{"compound": "Cu-Zn-Al compound Cu2Zn2Al", "space_group": "No. 12", "method": "ML-r²SCAN", "Im ε_inter at ħω = 2 eV": 21.8}
{"compound": "barium nickel arsenide BaNiAs2", "space_group": "No. 63", "method": "ML-r²SCAN+rVV10", "Im ε_inter at ħω = 2 eV": 11.5}
{"compound": "Sr-Ir-Cu-Sn compound Sr2IrCu3Sn4", "space_group": "No. 115", "method": "ML-r²SCAN", "Im ε_inter at ħω = 2 eV": 9.8}
{"compound": "Pu3Au", "space_group": "P63/mmc", "method": "ML-r²SCAN", "Im ε_inter at ħω = 2 eV": 25.3}
{"compound": "Rb-Nb-Sn-Pt compound RbNbSn12Pt4", "space_group": "No. 194", "method": "ML-r²SCAN", "Im ε_inter at ħω = 2 eV": 27.4}
{"compound": "Br1 Ni4 O1", "space_group": "No. 109", "method": "ML-r²SCAN", "Im ε_inter at ħω = 2 eV": 14.0}
{"compound": "Pd-Ni-Ir compound Pd3Ni2Ir7", "space_group": "No. 166", "method": "ML-r²SCAN", "Im ε_inter at ħω = 2 eV": 27.6}
{"compound": "Zr-Mo-Mg compound Zr2Mo2Mg", "space_group": "No. 127", "method": "ML-r²SCAN", "Im ε_inter at ħω = 2 eV": 27.4}
{"compound": "scandium potassium selenide Sc6KSe2", "space_group": "No. 189", "method": "ML-r²SCAN", "Im ε_inter at ħω = 2 eV": 13.9}
{"compound": "Ba-Mg-Pd compound BaMg3Pd", "space_group": "No. 11", "method": "ML-r²SCAN", "Im ε_inter at ħω = 2 eV": 11.4}
{"compound": "U-Au-Sn compound U2Au2Sn", "space_group": "No. 127", "method": "ML-r²SCAN", "Im ε_inter at ħω = 2 eV": 21.3}
{"compound": "Y-Pd compound YPd", "space_group": "No. 63", "method": "ML-r²SCAN", "Im ε_inter at ħω = 2 eV": 14.2}